Q: What does ML-DFT (r2SCAN) give for Rh$_4$SbTe$_3$ (P$\bar{6}$m2)?
A: The predicted band gap is 0.00 eV.

Task: estimate the ML-r2SCAN+rVV10 result for Sc4Nb3Te8 (Pbcn).
Answer: predicted band gap 0.00 eV

Q: What does ML-DFT-PBEsol give for WRe$_4$C$_3$ (P$\bar{6}$m2)?
A: The predicted band gap is 0.00 eV.

Q: What does ML-DFT (r2SCAN) give for LaRu$_2$Zn$_2$B (P4/mmm)?
A: The predicted band gap is 0.00 eV.

Q: What does ML-DFT (r2SCAN) give for La$_8$Ga$_2$Ti (C2/m)?
A: The predicted band gap is 0.00 eV.

Task: estimate the ML-DFT (r2SCAN) result for Au4Be3 (Im-3m).
Answer: predicted band gap 0.00 eV

Q: What does ML-DFT (r2SCAN) give for Ti3Te (Pm)?
A: The predicted band gap is 0.00 eV.

Q: What does ML-DFT (r2SCAN) give for CaFe8In4V2O24 (P-3m1)?
A: The predicted band gap is 1.27 eV.